ML estimates for known or invented materials (not simulated directly).

MnCoMo10Ru12 in Immm; ML-r2SCAN; intraband plasma frequency 3.80 eV
Cu$_2$CdGe$_3$S$_8$ in P2, No. 3, temperature: 300; ML-r2SCAN; mean κ$_{lat}$ at 300 K with no phonon–isotope scattering (r2SCAN phonon BTE) 3.3 W/m·K
VSeOF7 in Pnma, (100) surface; ML-r2SCAN+rVV10; ionization energy 9.57 eV
Ga$_8$SbAs$_7$ in F$\bar{4}$3m, No. 216, gallium-site magnesium; ML-DD-RSH-CAM (remark: further charges may be stable); (0/-) level relative to the valence band maximum 0.01 eV
MgB$_{16}$N$_{16}$ in P3m1, No. 156, neutral vacant nitrogen site, N-rich; ML-r2SCAN; E$_{form}$ 5.28 eV
In$_{0.25}$Al$_{0.0625}$Ga$_{0.6875}$As/InAlP (12.5% In) heterostructure on a (001) GaAs substrate; ML-HSE06+SOC (remark: this method failed a lab check); valence band discontinuity ΔE$_v$ (positive if higher in In$_{0.25}$Al$_{0.0625}$Ga$_{0.6875}$As) 0.92 eV
1L α-In$_2$Se$_3$ (octahedral In down)/Zn(10$\bar{1}$0) interface; ML-r2SCAN+rVV10 with HSE06 band edges (remark: this method failed a lab check); n-type Schottky barrier -0.49 eV
Mn$_3$Ir gate electrode on a-ZrO$_2$; ML-r2SCAN (remark: a learned potential made the glass); work of separation W$_{sep}$ without relaxation 2.65 J/m2
PbHf3O7 in P21/m, (101) surface, from the bulk band edges; ML-r2SCAN; ionization energy 6.05 eV
In0.875Ga0.125As/In0.9375Ga0.0625As0.5Sb0.5 on GaAs0.3125Sb0.6875(001); ML-HSE06+SOC (remark: this method failed a lab check); valence band discontinuity ΔE$_v$ (positive if higher in In$_{0.875}$Ga$_{0.125}$As) -0.57 eV
amorphous Al69Fe16Ca7Si8 oxide; ML-r2SCAN+rVV10 (remark: a learned potential made the glass); dens. 3.34 g/cm3
Ru13Ga3 in Amm2, Ru and Ga on each other's sites, charge: 0; ML-r2SCAN; site-exchange energy for two neighboring atoms -0.12 eV
ZrZn$_2$Ga$_7$FeCo$_5$ in P$\bar{3}$, No. 147; ML-r2SCAN; intraband plasma frequency 2.32 eV
MgSTe (56.25% Te)/Al$_{0.9375}$Ga$_{0.0625}$As$_{0.0625}$Sb$_{0.9375}$ heterostructure on a (001) InP substrate; ML-HSE06+SOC (remark: this method failed a lab check); valence band discontinuity ΔE$_v$ (positive if higher in MgS$_{0.4375}$Te$_{0.5625}$) -1.45 eV
monoclinic Bi$_2$O$_3$(010)/cubic ZnS(100) stack; ML-r2SCAN+rVV10 (remark: this method failed a lab check); work of separation 0.67 J/m2
cubic PrH$_2$(111) on top of TiO$_2$(101) [I4$_1$/amd]; ML-r2SCAN+rVV10 with HSE06 band edges (remark: this method failed a lab check; 4f levels left out); n-type Schottky barrier 0.08 eV
amorphous Zr94La6 oxide; ML-r2SCAN+rVV10 (remark: a learned potential made the glass); formation energy E$_f$ -3.68 eV atom⁻¹
ScFe$_6$Ga$_6$ in Immm, No. 71; ML-r2SCAN; average linear thermal expansion coefficient at 300 K 12.7 ppm/°C
Nd$_2$WO$_6$ in C2/c, No. 15; ML-r2SCAN+U; bulk elastic modulus 126 GPa
SrRh2Se4 in Fd-3m, Se vacancy; ML-HSE06 (remark: further charges may be stable); (+/0) level relative to the valence band maximum 0.64 eV
AsZn$_4$(121) slab in I4/m, No. 87; ML-r2SCAN; work function 4.31 eV
RbB$_5$S$_8$ in P$\bar{4}$, No. 81; ML-r2SCAN; estimated bandgap 2.85 eV
amorphous O50Al50 oxide; an ML model of a learned potential; dens. 3.16 g/cm3
Al0.75Ga0.25As0.3125P0.6875/AlAs0.8125P0.1875 on GaAs(001); ML-HSE06+SOC (remark: this method failed a lab check); conduction band discontinuity ΔE$_c$ (positive if higher in AlAs$_{0.8125}$P$_{0.1875}$) 0.10 eV